Approximate values from a learned model for possibly hypothetical materials (not first-principles results):

cubic TaC(100)/cubic InP(110) junction / ML-r²SCAN+rVV10 (remark: this method failed a lab check) / W_sep: 0.98 J/m2
CGa12N3O2S6 (#99) / ML-DFT-PBEsol / G-modulus: 38.8 GPa
I4/mcm CuAl2(211) on I4/mmm TiGa3(101) / ML-r²SCAN+rVV10 (remark: this method failed a lab check) / W_sep: 2.75 J/m2
cubic RbCl(110)/tetragonal BaWO4(001) stack / ML-r²SCAN+rVV10 with HSE06 band edges / valence-band offset (RbCl minus BaWO4): 0.34 eV
Y(OH)2I (P21/m), (113) surface, from the bulk band edges / ML-DFT-HSE06 / ionization potential: 5.96 eV
interface between HfSr and amorphous HfO2 / ML-DFT-r2SCAN (remark: a learned potential made the glass) / unrelaxed work of adhesion: 2.66 J/m2
Cu5Pd3Pt10V2Zr (#59) / ML-DFT-r2SCAN / free-carrier plasma frequency: 3.13 eV
BaTiO3/CaZrO3 on PbTiO3(001) / an ML model of a dielectric-dependent hybrid with spin–orbit coupling (remark: this method failed a lab check) / conduction-band offset (CaZrO3 minus BaTiO3): 2.24 eV
ordered MgSe0.8S0.2 (210) (#82) / ML-r²SCAN+rVV10 / ionization potential: 6.43 eV
BeMo2N4 (#194), Be vacancy migration, path: the easiest / ML-r²SCAN on a learned potential's paths / activation barrier for hopping: 1.39 eV
Ra3Se8V2 (210) (#135), from the bulk band edges / ML-DFT-HSE06 / ionization potential: 5.26 eV
amorphous Zr77Ta23 oxide / ML-DFT-r2SCAN (remark: a learned potential made the glass) / ε(0): 23.1
Al8Re5 (#217), V_{Al} (q = 0), μ_Al at the Al-rich limit / ML-DFT-r2SCAN / defect formation enthalpy ΔHf: 1.89 eV
Sc4TiN4 (R-3m) / ML-DFT-r2SCAN / free-carrier plasma frequency: 3.15 eV
LiPbS12Tl3U3 (#14) / ML-r²SCAN+rVV10 / hole effective mass: 1.91 m_e
Al2SSi (#122), Be_{Al} / an ML model of the study of a defect (r²SCAN, against HSE06's band edges) (remark: further charges may be stable) / E_form (mid-gap Fermi level, growth conditions favoring the defect): 1.15 eV
Cu3Au(111) on GeO2(110) (rutile structure) / ML-r²SCAN+rVV10 with HSE06 band edges / electron injection barrier: 0.58 eV
LHO (#227), Y_{La} / ML-r²SCAN with HSE06 band edges (remark: further charges may be stable) / transition level ε(+1/0) measured from the VBM: 0.61 eV
orthorhombic Sc2Te3(001)/cubic BaSnO3(100) stack / ML-r²SCAN+rVV10 with HSE06 band edges / valence-band offset (Sc2Te3 minus BaSnO3): 3.20 eV
HgTeO4 (P-1) / ML-r²SCAN+U+rVV10, with HSE06's ε∞ / static k value: 10.9
amorphous Sr56Ta44 oxide / ML-r²SCAN+rVV10 (remark: a learned potential made the glass) / mass density (ρ): 6.14 g/cm^3
yttrium hydride oxide (#62) / ML-DFT (LDA) / static k value: 14.1
FORh (#165) / ML-r²SCAN+U (remark: without LO-TO splitting) / highest optical phonon frequency at Γ: 617 1/cm
AlInMg6Sb (#12) / ML-DFT-r2SCAN / formation energy from the elements: -0.10 eV atom⁻¹
non-crystalline La–Si–O–N (28.5 at.% La, 11.6 at.% Si, 47.9 at.% O and 12 at.% N) / ML-DFT-HSE06 (remark: a learned potential made the glass) / estimated band gap Eg including band-tail states: 4.03 eV
Co3Ga (#123) / ML-DFT-r2SCAN / K0: 183 GPa
amorphous As55Al31Y14 oxide / an ML model of a learned potential / mass density (ρ): 3.67 g/cm^3
Hf7Al3Rh3 (R-3m), Al migration by the vacancy mechanism, path: the easiest / ML-r²SCAN on a learned potential's paths / activation barrier for hopping: 1.47 eV
B3C8O4Sb9 (#31) / ML-r²SCAN+rVV10 / G-modulus: 52 GPa
Mg-terminated KMgF3(001) with a Ni(001) overlayer / ML-r²SCAN+rVV10 with HSE06 band edges / electron injection barrier: 4.47 eV
Cd2GaO6Ta (02-21) (#146) / ML-DFT-r2SCAN / E_surf: 1.24 J/m2
non-crystalline Zr–Al–Ge–O (19.8 at.% Zr, 11.6 at.% Al, 3.9 at.% Ge and 64.7 at.% O) / ML-DFT-r2SCAN (remark: a learned potential made the glass) / ε(0): 16.8